Values estimated by a neural network for possibly hypothetical materials (not calculations):

orthorhombic Fe3 O5 Pb1 (#62) by ML-r2SCAN+U → hole effective mass mp* 8.4 m₀